Surrogate-model predictions (not calculations).

monoclinic Lu2Ti4ZnIn3Au4(100) (space group C2)
functional: ML-r2SCAN
surface energy: 1.45 J/m2

P-4m2 InGaP2(001) [zincblende (100)] on P21/m HfSe3(001)
functional: ML-r²SCAN+rVV10 with HSE06 band edges
valence offset (film less substrate): 0.51 eV

amorphous Zr31C30N9H30 (density 1.783 g/cm³)
functional: ML-r²SCAN+rVV10
remark: a learned potential made the glass
Young's modulus: 112 GPa

amorphous Hf0.62Al0.21Y0.17O1.408N0.268
functional: ML-r²SCAN+rVV10
remark: a learned potential made the glass
density: 7.82 g/cm³

orthorhombic TaCo16Si15 (space group Pmmm)
functional: ML-r2SCAN
estimated band gap: 0.00 eV

KI(100) on a Bi2OS2(001) substrate
functional: ML-r²SCAN+rVV10
remark: this method failed a lab check
work of separation: 0.30 J/m²

amorphous (Ta2O5)0.353(SiO2)0.504(Y2O3)0.086(TiO2)0.058
functional: an ML model of a learned potential
density: 5.07 g/cm³

Sc3HfRu2 (space group P4/mmm)
functional: ML-r2SCAN
bulk modulus: 111 GPa

Ag2PSe4 (space group Cmcm), (021) surface
functional: ML-r2SCAN
adsorption energy of OH by r2SCAN: 0.69 eV

Sc3NbSnGe5S10 (space group R-3m)
functional: ML-r2SCAN
formation energy: -1.02 eV/atom

La0.5Y0.5Al0.5Sc0.5O3/KTaxNb1−xO3 (x = 0.5) interface, strained to La0.5Y0.5Al0.5Sc0.5O3 (001)
functional: an ML model of a dielectric-dependent hybrid + spin-orbit coupling
remark: this method failed a lab check
electron barrier from the first layer into the second: -3.26 eV

tetragonal NaAcSnS4 (space group P-42m)
functional: ML-r2SCAN
mean electron effective mass: 0.54 m_e

RbYHfCdAuCl11 (space group C2/c)
functional: ML-r²SCAN+rVV10
hole mass: 7.4 m_e

(NH4)2SO4 (space group Pnma)
functional: ML-r²SCAN+rVV10
estimated band gap: 6.01 eV

single-layer GaSe/Ru(0001) interface
functional: ML-r²SCAN+rVV10
unrelaxed work of separation: 1.14 J/m²

F-43m GaP(110) on R-3m Bi2Te3(0001)
functional: ML-r²SCAN+rVV10 with HSE06 band edges
valence offset (film less substrate): -0.01 eV

Ni3Si(111) on a ZrN(100) substrate
functional: ML-r²SCAN+rVV10
remark: this method failed a lab check
work of separation: 2.71 J/m²

film of Ag2F(10-10) on Si3Ge(210) [diamond structure (310)]
functional: ML-r²SCAN+rVV10 with HSE06 band edges
remark: this method failed a lab check
electron barrier: 0.61 eV

film of W2C(101) on Te2SO7(010)
functional: ML-r²SCAN+rVV10 with HSE06 band edges
remark: this method failed a lab check
electron barrier: 1.86 eV

Ag2ZnSnS4(110)/WSe2(0001) interface
functional: ML-r²SCAN+rVV10 with HSE06 band edges
valence offset (film less substrate): -0.82 eV

Si3Ge–Ge0.9La0.1O1.42N0.35 interface
functional: ML-r²SCAN with hybrid band edges
remark: a learned potential made the glass; this method failed a lab check
electron barrier: 0.63 eV

orthorhombic MnCoAs2(110) (space group Pmn2_1)
functional: ML-r2SCAN
adsorption energy of H by r2SCAN: -0.20 eV

tetragonal MgAlIn3Sb3 (space group P4/mmm)
functional: ML-r2SCAN
plasma frequency: 5.33 eV

triclinic Ba3Mo4O11 (space group P-1), at 300 K
functional: ML-r2SCAN
isotopically pure lattice thermal conductivity: 3.5 W/(m K)